A fitted model's guesses.

We ran ML-r2SCAN on orthorhombic RuMg5Al6 in Immm, No. 71 and found that its solar energy absorption of an opaque layer is 31.4 %.

We ran ML-r2SCAN on orthorhombic Sr3Mg2In3 in Cmcm, No. 63 and found that its solar energy absorption of an opaque layer is 40.5 %.

When Sr2GaPdSn2 in P3m1 is calculated with ML-r2SCAN, the solar energy absorption of an opaque layer is 48.9 %.

When cubic ReAgFe6 in Pm-3, No. 200 is calculated with ML-r2SCAN, the solar energy absorption of an opaque layer is 37.4 %.

When trigonal SnSrCu4 in P3m1, No. 156 is calculated with ML-r2SCAN, the solar energy absorption of an opaque layer is 37.7 %.

We ran ML-r2SCAN on tetragonal Zn2AgPdSr2Ga2 in P-4m2, No. 115 and found that its solar energy absorption of an opaque layer is 33.2 %.

We ran ML-r2SCAN on orthorhombic Sr2AuMg2 in Amm2, No. 38 and found that its solar energy absorption of an opaque layer is 29.4 %.

When rhombohedral Y3Pt7Mg2 in R-3m, No. 166 is calculated with ML-r2SCAN, the solar energy absorption of an opaque layer is 38.7 %.